Ga0.8125Al0.1875N–In0.125Al0.75Ga0.125N heterointerface on Al0.1875Ga0.8125N(10−10) by ML-HSE06 + SOC (remark: this method failed a lab check) -> conduction band offset Ec(In0.125Al0.75Ga0.125N) − Ec(Al0.1875Ga0.8125N) 0.19 eV
InAs–Al0.125Ga0.875As0.625Sb0.375 heterointerface on In0.5625Al0.4375As(001) by ML-HSE06 + SOC (remark: this method failed a lab check) -> conduction band offset Ec(Al0.125Ga0.875As0.625Sb0.375) − Ec(InAs) 0.62 eV
AlP0.0625As0.9375–In0.0625Ga0.9375As0.5Sb0.5 heterointerface on GaAs0.3125Sb0.6875(110) by ML-HSE06 + SOC (remark: this method failed a lab check) -> conduction band offset Ec(In0.0625Ga0.9375As0.5Sb0.5) − Ec(AlAs0.9375P0.0625) -0.26 eV
Hg0.6875Mg0.3125Te/CdTe on CdTe(110) by ML-HSE06 + SOC (remark: this method failed a lab check) -> conduction band offset Ec(CdTe) − Ec(Hg0.6875Mg0.3125Te) 0.57 eV
AlP0.3125As0.6875–Si0.25Ge0.6875Sn0.0625 heterointerface on InP(001) by ML-HSE06 + SOC (remark: this method failed a lab check) -> conduction band offset Ec(Si0.25Ge0.6875Sn0.0625) − Ec(AlAs0.6875P0.3125) -0.07 eV
In0.1875Ga0.8125As0.625Sb0.375/Al0.9375In0.0625As0.5625P0.4375 on GaAs(110) by ML-HSE06 + SOC (remark: this method failed a lab check) -> conduction band offset Ec(Al0.9375In0.0625As0.5625P0.4375) − Ec(In0.1875Ga0.8125As0.625Sb0.375) 0.08 eV
In0.25Al0.0625Ga0.6875As–GaP0.6875As0.3125 heterointerface on InP(001) by ML-HSE06 + SOC (remark: this method failed a lab check) -> conduction band offset Ec(GaAs0.3125P0.6875) − Ec(In0.25Al0.0625Ga0.6875As) 0.30 eV
AlP0.3125As0.6875–GaP heterointerface on GaAs(001) by ML-HSE06 + SOC (remark: this method failed a lab check) -> conduction band offset Ec(GaP) − Ec(AlAs0.6875P0.3125) 0.06 eV
In0.75Ga0.25P/AlAs0.8125P0.1875 on In0.4375Al0.5625As(001) by ML-HSE06 + SOC (remark: this method failed a lab check) -> conduction band offset Ec(AlAs0.8125P0.1875) − Ec(In0.75Ga0.25P) 0.16 eV
GaP0.4375As0.5625–AlAs heterointerface on GaP(110) by ML-HSE06 + SOC (remark: this method failed a lab check) -> conduction band offset Ec(AlAs) − Ec(GaAs0.5625P0.4375) -0.56 eV
ZnSe–AlP0.875As0.125 heterointerface on GaAs(001) by ML-HSE06 + SOC (remark: this method failed a lab check) -> conduction band offset Ec(AlAs0.125P0.875) − Ec(ZnSe) -0.27 eV
In0.5625Al0.125Ga0.3125As–In0.125Al0.625Ga0.25As0.5Sb0.5 heterointerface on AlP0.3125Sb0.6875(001) by ML-HSE06 + SOC (remark: this method failed a lab check) -> conduction band offset Ec(In0.125Al0.625Ga0.25As0.5Sb0.5) − Ec(In0.5625Al0.125Ga0.3125As) 0.94 eV
In0.0625Al0.9375As/In0.3125Ga0.6875As0.4375P0.5625 on AlAs0.625Sb0.375(110) by ML-HSE06 + SOC (remark: this method failed a lab check) -> conduction band offset Ec(In0.3125Ga0.6875As0.4375P0.5625) − Ec(In0.0625Al0.9375As) -0.57 eV
GaP0.1875As0.8125–GaSb0.1875As0.8125 heterointerface on GaP(001) by ML-HSE06 + SOC (remark: this method failed a lab check) -> conduction band offset Ec(GaAs0.8125Sb0.1875) − Ec(GaAs0.8125P0.1875) -0.18 eV
Ga0.25Al0.75N–Mg0.0625Cd0.125Zn0.8125O heterointerface on Mg0.1875Zn0.8125O(0001) by ML-HSE06 + SOC (remark: this method failed a lab check) -> conduction band offset Ec(Mg0.0625Cd0.125Zn0.8125O) − Ec(Al0.75Ga0.25N) -1.40 eV
In0.75Al0.25Sb/In0.6875Al0.125Ga0.1875Sb on In0.75Al0.25As(001) by ML-HSE06 + SOC (remark: this method failed a lab check) -> conduction band offset Ec(In0.6875Al0.125Ga0.1875Sb) − Ec(In0.75Al0.25Sb) -0.09 eV
In0.625Ga0.375Sb/In0.25Ga0.75Sb on InAs(001) by ML-HSE06 + SOC (remark: this method failed a lab check) -> conduction band offset Ec(In0.25Ga0.75Sb) − Ec(In0.625Ga0.375Sb) 0.07 eV
In0.0625Al0.6875Ga0.25Sb–Al0.875Ga0.125As0.3125Sb0.6875 heterointerface on In0.75Ga0.25As(001) by ML-HSE06 + SOC (remark: this method failed a lab check) -> conduction band offset Ec(Al0.875Ga0.125As0.3125Sb0.6875) − Ec(In0.0625Al0.6875Ga0.25Sb) -0.02 eV
GaSb0.5P0.5–GaP0.5As0.5 heterointerface on AlP0.25Sb0.75(001) by ML-HSE06 + SOC (remark: this method failed a lab check) -> conduction band offset Ec(GaAs0.5P0.5) − Ec(GaP0.5Sb0.5) -0.26 eV
Al0.125Ga0.875As0.375Sb0.625/Ge on GaAs(110) by ML-HSE06 + SOC (remark: this method failed a lab check) -> conduction band offset Ec(Ge) − Ec(Al0.125Ga0.875As0.375Sb0.625) 0.01 eV
In0.3125Ga0.6875As0.3125Sb0.6875–In0.25Al0.75As0.3125Sb0.6875 heterointerface on GaSb(001) by ML-HSE06 + SOC (remark: this method failed a lab check) -> conduction band offset Ec(In0.25Al0.75As0.3125Sb0.6875) − Ec(In0.3125Ga0.6875As0.3125Sb0.6875) 0.79 eV
Si0.25Ge0.75/Si0.96875Ge0.03125 on Si0.34375Ge0.65625(001) by ML-HSE06 + SOC (remark: this method failed a lab check) -> conduction band offset Ec(Si0.96875Ge0.03125) − Ec(Si0.25Ge0.75) -0.65 eV
In0.125Al0.625Ga0.25N–In0.125Al0.25Ga0.625N heterointerface on AlN(0001) by ML-HSE06 + SOC (remark: this method failed a lab check) -> conduction band offset Ec(In0.125Al0.25Ga0.625N) − Ec(In0.125Al0.625Ga0.25N) -0.40 eV
InAs–In0.8125Al0.1875As0.625P0.375 heterointerface on InP(110) by ML-HSE06 + SOC (remark: this method failed a lab check) -> conduction band offset Ec(In0.8125Al0.1875As0.625P0.375) − Ec(InAs) 0.38 eV
Ga0.75In0.25As–Mg0.75Hg0.25S heterointerface on InP(001) by ML-HSE06 + SOC (remark: this method failed a lab check) -> conduction band offset Ec(Hg0.25Mg0.75S) − Ec(In0.25Ga0.75As) 0.38 eV
In0.125Al0.375Ga0.5N–Zn0.875Mg0.125O heterointerface on ZnO(10−10) by ML-HSE06 + SOC (remark: this method failed a lab check) -> conduction band offset Ec(Mg0.125Zn0.875O) − Ec(In0.125Al0.375Ga0.5N) -0.21 eV
In0.125Ga0.875As/In0.1875Al0.8125As0.5Sb0.5 on In0.4375Ga0.5625P(001) by ML-HSE06 + SOC (remark: this method failed a lab check) -> conduction band offset Ec(In0.1875Al0.8125As0.5Sb0.5) − Ec(In0.125Ga0.875As) 0.17 eV
Al0.6875In0.3125As–AlP0.8125As0.1875 heterointerface on GaAs(110) by ML-HSE06 + SOC (remark: this method failed a lab check) -> conduction band offset Ec(AlAs0.1875P0.8125) − Ec(In0.3125Al0.6875As) -0.22 eV
InSb0.125As0.875–Cd0.875Hg0.125Te heterointerface on InP(001) by ML-HSE06 + SOC (remark: this method failed a lab check) -> conduction band offset Ec(Hg0.125Cd0.875Te) − Ec(InAs0.875Sb0.125) 0.73 eV
In0.875Ga0.125As/In0.875Al0.125As0.5625Sb0.4375 on GaSb(001) by ML-HSE06 + SOC (remark: this method failed a lab check) -> conduction band offset Ec(In0.875Al0.125As0.5625Sb0.4375) − Ec(In0.875Ga0.125As) 0.39 eV
InP0.1875As0.8125–CdSe heterointerface on InAs(001) by ML-HSE06 + SOC (remark: this method failed a lab check) -> conduction band offset Ec(CdSe) − Ec(InAs0.8125P0.1875) 0.20 eV
Al0.5625Ga0.4375As0.5P0.5/Al0.4375Ga0.5625As0.25P0.75 on AlP(001) by ML-HSE06 + SOC (remark: this method failed a lab check) -> conduction band offset Ec(Al0.4375Ga0.5625As0.25P0.75) − Ec(Al0.5625Ga0.4375As0.5P0.5) 0.06 eV